Estimates, from a fitted model

ML-estimated lattice constant c [Å]:
Se₀.₄S₀.₆ [P3₂21] 5.11
Gd₀.₃Y₀.₇Ni₃ [R3̄m] 24.84
Ni3Ta2CoO9 [P-3c1] 11.63
SnAgLa [P6₃mc] 7.76
SmSi₂Pd₂ [I4/mmm] 10.04
BiMgTa [P4/nmm] 7.67
Cr4AgAsO14 [I4] 8.11
MgTbSb [P6̄2m] 5.16
YNi₄.₈Ir₀.₂ [P6/mmm] 4.555
CoPSe₂S [R3̄] 18.87
Ti₅Sb₂Ga [I4/mcm] 5.35
BaTi₀.₉₉V₀.₀₁O₃ [R3m] 6.82
Sr₂Nb₀.₃Fe₀.₇O₄ [I4/mmm] 15.97
CrMnKF₆ [P321] 7.39
Ni₂CeGa₃ [P6/mmm] 4.359
NaAs₄ClO₆ [P6/mmm] 8.31
RbMn2S2 [I4/mmm] 11.96
ScCO₂ [P6₃/mmc] 11.27
Co₀.₀₁₂Mn₀.₀₀₈MoSe₂ [P6₃/mmc] 14.68
Tm3Ga2Fe3Si [P-62m] 4.701
SrZrN₁.₈₄C₀.₁₆ [R3̄m] 22.17
Mn5Si0.5P0.5Al2 [I4/mcm] 7.82
CoTiB [P6̄2m] 2.699